Estimated by a model fitted to DFT

estimated r2SCAN+rVV10 predicts that fcc Pd(111) with a fcc Pt(110) overlayer has a work of interfacial separation of 3.62 J/m².
estimated r2SCAN+rVV10 gives wolframite InNbO4(11-1) with a cubic Mo3Ge(100) overlayer (remark: this method failed a lab check: work of separation) a work of interfacial separation of 1.95 J/m².
estimated r2SCAN+rVV10 gives R-3c LaCuO3(10-14) on P63/mmc MnAs(10-10) a work of interfacial separation of 2.54 J/m².
estimated r2SCAN+rVV10 gives hexagonal Pt2B(0001) with a tetragonal Ta5Si3(110) overlayer a work of interfacial separation of 4.93 J/m².
estimated r2SCAN+rVV10 predicts that scheelite CaWO4(001) with a cubic NdSe(100) overlayer (remark: this method failed a lab check: work of separation) has a work of interfacial separation of 0.84 J/m².
estimated r2SCAN+rVV10 predicts that trigonal MgI2(0001) with a tetragonal FePt(001) overlayer (remark: this method failed a lab check: work of separation) has a work of interfacial separation of 0.3 J/m².
estimated r2SCAN+rVV10 gives Ir(111) on top of B-terminated MgB2(10−14) (remark: this method has passed no lab check, and failed one on pairs that react) a work of separation (WoS) of 3.61 J/m².
estimated r2SCAN+rVV10 predicts that cubic Li2AgSb(100) with a bcc W(100) overlayer (remark: this method failed a lab check: work of separation) has a work of interfacial separation of 2.38 J/m².
estimated r2SCAN+rVV10 gives cubic AcH2(111) with a rhombohedral MoB2(10-11) overlayer a work of interfacial separation of 2.31 J/m².
estimated r2SCAN+rVV10 gives cubic LaZn(110) with a cubic YPd3(100) overlayer a work of interfacial separation of 3.24 J/m².
estimated r2SCAN+rVV10 predicts that cubic ZrO2(110) with a hexagonal Cd(0001) overlayer (remark: this method failed a lab check: work of separation) has a work of interfacial separation of 0.68 J/m².
estimated r2SCAN+rVV10 gives β′-NbRu(110) with a hexagonal Ru(10-11) overlayer a work of interfacial separation of 5.54 J/m².